Surrogate-model predictions

compound & method & remark & work of separation [J/m²] \\
\hline
Pd(001) bonded to NaCl(110) & ML-predicted r2SCAN+rVV10 & this method failed a lab check: a work of adhesion's change between two substrates & 0.74 \\